Surrogate-model predictions

{"compound": "Pa-3 SrN2O6(111) on Pnma GdGaO3(110)", "method": "ML-predicted r2SCAN+rVV10", "work of separation per unit area [J/m2]": 1}
{"compound": "film of rock-salt HoS(100) on cubic ZnSe(110)", "method": "ML-predicted r2SCAN+rVV10", "remark": "this method failed a lab check: work of separation", "work of separation per unit area [J/m2]": 1}
{"compound": "film of cubic NiAl(110) on SiO2(100) (P41212)", "method": "ML-predicted r2SCAN+rVV10", "remark": "this method failed a lab check: work of separation", "work of separation per unit area [J/m2]": 2.1}
{"compound": "film of Heusler Co2FeSi(110) on C40 NbGe2(10-10)", "method": "ML-predicted r2SCAN+rVV10", "work of separation per unit area [J/m2]": 3.7}
{"compound": "film of orthorhombic Pd3Te2(021) on cubic V3Ge(111)", "method": "ML-predicted r2SCAN+rVV10", "work of separation per unit area [J/m2]": 3.6}
{"compound": "film of cubic ZrMo2(110) on rutile RuO2(100)", "method": "ML-predicted r2SCAN+rVV10", "work of separation per unit area [J/m2]": 5.7}
{"compound": "film of tetragonal Ti5Te4(110) on B2 ErMg(110)", "method": "ML-predicted r2SCAN+rVV10", "work of separation per unit area [J/m2]": 1.5}
{"compound": "film of c-BN(110) on rhombohedral NiBr2(0001)", "method": "ML-predicted r2SCAN+rVV10", "work of separation per unit area [J/m2]": 0.3}
{"compound": "film of rutile RuO2(100) on monoclinic PbTi3O7(100)", "method": "ML-predicted r2SCAN+rVV10", "remark": "this method failed a lab check: work of separation", "work of separation per unit area [J/m2]": 0.5}
{"compound": "film of hexagonal Pt2Ge(10-10) on rhombohedral Ni3C(11-23)", "method": "ML-predicted r2SCAN+rVV10", "work of separation per unit area [J/m2]": 3.6}
{"compound": "film of tetragonal BiOI(001) on tetragonal HfO2(001)", "method": "ML-predicted r2SCAN+rVV10", "work of separation per unit area [J/m2]": 0.2}
{"compound": "P-6m2 MoC(11-20) on Pm-3m BaMoO3(100)", "method": "ML-predicted r2SCAN+rVV10", "work of separation per unit area [J/m2]": 2.9}
{"compound": "Im-3m K(110) on Pca21 CoAsS(100)", "method": "ML-predicted r2SCAN+rVV10", "remark": "this method failed a lab check: work of separation", "work of separation per unit area [J/m2]": 1}
{"compound": "P4/mmm NbIr(110) on P4/mmm MnIr(110)", "method": "ML-predicted r2SCAN+rVV10", "work of separation per unit area [J/m2]": 4.9}
{"compound": "film of bcc W(110) on cubic TiIr3(110)", "method": "ML-predicted r2SCAN+rVV10", "work of separation per unit area [J/m2]": 5.8}
{"compound": "film of cubic SrTiO3(110) on hexagonal CdSe(11-20)", "method": "ML-predicted r2SCAN+rVV10", "work of separation per unit area [J/m2]": 0.4}